Estimated by a model fitted to DFT

* hexagonal Hf₃Al₃C₅ (0001)/orthorhombic PrScO₃ (100) stack: estimated r²SCAN+rVV10 (remark: this method failed a lab check: work of separation) work of interfacial separation 2.2 J/m2